formula; space group; case; theory; remark; result
BiHO3S; P2_1/m; -; ML-G0W0 with spin-orbit coupling; -; predicted band-gap energy 4.30 eV
AlB6N6S6Ti12(0001) surface; P-62m; -; ML-r²SCAN; -; WF 5.12 eV
AgH3Rb; I4/mmm; -; ML-r²SCAN+rVV10; -; m_e* 0.34 m₀
Al3N4Y; Pmn2_1; -; ML-r²SCAN; -; elastic shear modulus 76 GPa
Ir(001) on a corundum-structured Ga2O3(01−12) substrate; -; -; ML-r²SCAN+rVV10; this method failed a lab check; interface separation energy 2.13 J m⁻²
Rh(001) on a PbF2(111) substrate; -; -; ML-r²SCAN+rVV10 with HSE06 band edges; -; Φ_Bn 2.75 eV
Be3O4Zn; P-43m; -; ML-r²SCAN; -; isotropic average of the lattice thermal conductivity tensor at 300 K without isotopic disorder (phonon Boltzmann equation, r2SCAN meta-GGA) 54 W/m·K
LaCd(100) deposited on Cu2HgSiS4(010); -; -; ML-r²SCAN+rVV10 with HSE06 band edges; this method failed a lab check; Φ_Bn 0.66 eV
C10H23NO4; P-1; -; ML-r²SCAN+rVV10; -; m_e* 3.8 m₀
InPt/ZrO2 stack; -; -; ML-r²SCAN; a learned potential made the glass; unrelaxed W_sep 0.88 J m⁻²
In0.6875Ga0.3125P/In0.5Al0.1875Ga0.3125P on In0.6875Al0.3125P(001); -; -; ML-HSE06 + spin-orbit coupling; this method failed a lab check; valence-band offset (first layer minus the second layer) 0.05 eV
In(101) on a ReB2(10−10) substrate; -; -; ML-r²SCAN+rVV10; this method failed a lab check; interface separation energy 2.55 J m⁻²
Bi2SeTe2; R-3m; Se vacancy diffusion, ion charge: -2, path: the easiest; ML-HSE06 on a learned potential's paths; -; activation energy for migration 1.54 eV
Ba3O13Rb2Re2Ta2(0 1 0) surface; Cmcm; -; ML-r²SCAN; -; ionization energy 1.21 eV
Cr7Os14Pd2W; P4/mmm; -; ML-r²SCAN; -; elastic shear modulus 175 GPa
amorphous Ge34As32Se27Te7; -; -; ML-r²SCAN+rVV10; a learned potential made the glass; mass per unit volume 4.84 g/cc
two-layer ZrSSe; -; -; ML-r²SCAN+rVV10; this method failed a lab check; separation energy per unit area 0.279 J m⁻²
Mn3NSi6; P-62m; -; ML-r²SCAN; -; plasma frequency 1.56 eV
a-Si24.5Bi12.7Ca2.4O40.5N19.9; -; -; ML-r²SCAN with HSE06's shift; "a learned potential made the glass; this method failed a lab check"; predicted Tauc-plot optical bandgap 3.55 eV
Ag3O3Sc; P-3m1; V_O[0] defect, O-rich; ML-r²SCAN; -; ΔE_f 2.60 eV
InRu3Ta2; P4/mmm; -; ML-r²SCAN; -; predicted band-gap energy 0.00 eV
a-Ga-N-H-C (19 at.% N, 10 at.% H and 5 at.% C, balance Ga, 2.537 g/cm3); -; -; ML-r²SCAN+rVV10; a learned potential made the glass; formation energy relative to the pure elements -0.03 eV/atom
largely disordered Hf3Be/Al2O3 stack, interfacial oxygen 7 nm⁻²; -; -; ML-r²SCAN; "a learned potential made the glass; this method failed a lab check"; EWF 3.40 eV
a-Ge-Se-Te-Ga (31 at.% Se, 21 at.% Te and 13 at.% Ga, balance Ge); -; -; an ML model of a learned potential; -; density (d) 4.96 g/cc